Estimated by a model fitted to DFT

crystal  theory  remark  result
tetragonal Sn(100)/trigonal CdAs2O6(10-11)  surrogate r²SCAN+rVV10  this method failed a lab check: work of separation  work of separation (WoS) 0.8 J/m2
tetragonal MgSb2O6(100)/tetragonal BaHBr(001)  surrogate r²SCAN+rVV10  -  work of separation (WoS) 0.7 J/m2
cubic TbTe(100)/orthorhombic TaB(010)  surrogate r²SCAN+rVV10  -  work of separation (WoS) 2.3 J/m2
Ag(111) on Ni2B(101) (CuAl2 structure)  surrogate r²SCAN+rVV10  this method has passed no lab check, and failed one on pairs that react  interfacial cleavage energy 2.8 J/m2
tetragonal MnPt(110)/tetragonal Pa(101)  surrogate r²SCAN+rVV10  -  work of separation (WoS) 4.1 J/m2
tetragonal In(001)/cubic Pd13Te3(100)  surrogate r²SCAN+rVV10  -  work of separation (WoS) 2.9 J/m2
orthorhombic CuSe2(101)/cubic PbSe(100)  surrogate r²SCAN+rVV10  this method failed a lab check: work of separation  work of separation (WoS) 0.5 J/m2
cubic YZn(100)/tetragonal Ta3B2(111)  surrogate r²SCAN+rVV10  -  work of separation (WoS) 3.5 J/m2
I4/mcm Cr5B3(101) on Fm-3m Pb(100)  surrogate r²SCAN+rVV10  -  work of separation (WoS) 2.3 J/m2
trigonal Ni2In3(01-11)/hexagonal Cd(0001)  surrogate r²SCAN+rVV10  -  work of separation (WoS) 1.4 J/m2
CuPd(110) on SrSnO3(001) (orthorhombic perovskite structure)  surrogate r²SCAN+rVV10  this method failed a lab check: a work of adhesion's change between two substrates  interfacial cleavage energy 1.5 J/m2
cubic Rb2O(100)/orthorhombic Sr2Sn(100)  surrogate r²SCAN+rVV10  -  work of separation (WoS) 1 J/m2
cubic Au(110)/tetragonal Cr5B3(112)  surrogate r²SCAN+rVV10  -  work of separation (WoS) 3.4 J/m2
hexagonal PtSb(10-10)/tetragonal FePt(001)  surrogate r²SCAN+rVV10  -  work of separation (WoS) 2.8 J/m2
hexagonal Pt2Si3(0001)/hexagonal BaAgP(0001)  surrogate r²SCAN+rVV10  this method failed a lab check: work of separation  work of separation (WoS) 0.9 J/m2
rhombohedral Bi2Te2S(0001)/orthorhombic NaAlF4(010)  surrogate r²SCAN+rVV10  -  work of separation (WoS) 0.2 J/m2